Crystal	Space group	Case	Functional	Remark	Result
ordered Cs₀.₅Rb₁.₅CdSi	C2/c, #15	-	ML-r²SCAN	-	energy of formation -0.09 eV/atom
TlSc₃S₅	C2/m, #12	-	ML-HSE06, on the structure from r2SCAN+rVV10	-	electronic permittivity in HSE06 6.76
CoMnCrO₄	P4₁22, #91	-	ML-r2SCAN+U+rVV10	-	energy of formation -1.97 eV/atom
C₁₃H₉YS₅	P-1, #2	-	ML-r2SCAN+rVV10	-	hole mass 5.2 m_e
ScAl₃ (100) (Pm-3m)/Bi₂Se₃ (0001) (R-3m)	-	-	ML-r2SCAN+rVV10 with HSE06 band edges	this method failed a lab check	electron barrier -0.77 eV
C₁₃H₈Br₂FNO	P-1, #2	-	ML-r2SCAN+rVV10	-	mean electron mass 6.1 m_e
YMg3Si4	Amm2	-	ML-PBEsol	-	phonon-limited resistivity at 300 K 28.1 μΩ cm
Zr₄AlN₂	P6₃/mmc, #194	neutral N vacancy (VN), N-rich	ML-r²SCAN	-	defect formation energy 4.43 eV
BSeF	C2/m, #12	-	ML-r2SCAN+rVV10	-	mean electron mass 0.44 m_e
Mo in contact with 3C-SiC (100)	-	-	ML-r²SCAN	-	interface energy 2.04 J/m²
Zr₂Rh in contact with F-terminated diamond (111)	-	-	ML-r²SCAN	-	interface energy -4.36 J/m²
Mn₃Mg	Cmcm, #63	Mg–Mn antisite pair, charge: 0	ML-r²SCAN	-	energy to exchange two nearby atoms 0.09 eV